ML estimates for possibly hypothetical materials.

formula, space group, system, method, ionisation energy [eV]
monoclinic BaAl4Te7, C2/c, (111) surface plane, ML-r2SCAN+rVV10, 5.22
monoclinic Rb3Sc2CrTe6, C2/m, (001) surface plane, ML-r2SCAN+rVV10, 1.59
P2S3, P21/c, (10-1) surface, ML-r2SCAN+D4, 6.21
orthorhombic Zn2AuSbO6, Ibca, (111) surface plane, ML-r2SCAN+rVV10, 6.73
orthorhombic Sr2Sc2O5, Pbam, (110) surface plane, ML-r2SCAN+rVV10, 4.58
hexagonal Y3AgGeTe7, P6_3, (10-10) surface plane, ML-r2SCAN, 5.25
Ca3Al2O6, I4/mmm, (001) surface, ML-r2SCAN, 4.33
monoclinic NaAg3Se2, C2/m, (001) surface plane, ML-r2SCAN, 3.85
tetragonal ordered Rb0.8K0.2F, I4/m, (310) surface plane, ML-r2SCAN, 5.82
LiScGeS4, P4122, (110) surface, ML-r2SCAN, 6.16
Cd4SbP3, P21, (10-1) surface, ML-r2SCAN, 4.76
hexagonal GaSiSe, P6_3mc, (0001) surface plane, ML-r2SCAN+rVV10, 5.51